CrRh4S8 in P63/mmc
functional: ML-r²SCAN
maximum local moment m_max: 2.65 Bohr magnetons

SrMnO2 in P63mc
functional: ML-r²SCAN
maximum local moment m_max: 3.83 Bohr magnetons

Mn2Tc9B3N5 in P3m1
functional: ML-r²SCAN
maximum local moment m_max: 3.39 Bohr magnetons

Ba2Fe3RhO8 in R-3m
functional: ML-r2SCAN+U
maximum local moment m_max: 3.88 Bohr magnetons

FeTi(BO3)2 in C2/m
functional: ML-r2SCAN+U
maximum local moment m_max: 3.54 Bohr magnetons

Sr2AuCu2 in Immm
functional: ML-r2SCAN+rVV10
maximum local moment m_max: 0.072 Bohr magnetons

Fe7Hf3O15 in Cc
functional: ML-r2SCAN+U
maximum local moment m_max: 3.9 Bohr magnetons

Sr2MnOS3 in P21
functional: ML-r²SCAN
maximum local moment m_max: 2.98 Bohr magnetons